# Predictions of a model fitted to DFT for real and hypothetical materials (not simulated directly)

crystal & space group & theory & permittivity at 633 nm (ε1) \\
\hline
orthorhombic PtGeTe & Pnma, no. 62 & ML-r2SCAN+rVV10 & 19.3 \\
tetragonal Pt$_{2}$TaSb & P4/mmm, no. 123 & ML-r²SCAN & 1.7 \\
monoclinic MnRh$_{2}$PtGa$_{4}$ & C2/m, no. 12 & ML-r²SCAN & -0.3 \\
orthorhombic Ba$_{2}$RhAu$_{3}$ & Pmm2, no. 25 & ML-r²SCAN & 2.3 \\
orthorhombic Au$_{8}$In$_{2}$Ga$_{3}$ & Cmmm, no. 65 & ML-r²SCAN & -22.6 \\
tetragonal YCoGa$_{6}$ & P4/mmm, no. 123 & ML-r²SCAN & 3.7 \\
cubic CoNiAlSi & F$\bar{4}$3m, no. 216 & ML-r²SCAN & 4.6 \\
Sr3Zn7Al2 & R-3m & ML-r²SCAN & -13.4 \\
Mn4Pd & I4/m & ML-r²SCAN & 1.5 \\
orthorhombic Ba$_{2}$Pt$_{5}$Si & Pbam, no. 55 & ML-r²SCAN & 2.4 \\
tetragonal Mg$_{3}$Mo$_{2}$Rh$_{21}$W & P4/nmm, no. 129 & ML-r²SCAN & -19.5 \\
Ta3Nb2V2 & R-3m & ML-r²SCAN & -2.6 \\
Nd2Tc3Ni5Sn4P4 & P4/n & ML-r²SCAN & 6.5 \\
orthorhombic Ir$_{2}$B & Fddd, no. 70 & ML-r²SCAN & -3.8 \\
rhombohedral Tc$_{8}$P$_{3}$NSe$_{4}$ & R$\bar{3}$m, no. 166 & ML-r²SCAN & 10.5 \\
rhombohedral NaZr$_{7}$InN$_{4}$ & R$\bar{3}$m, no. 166 & ML-r²SCAN & -0.7 \\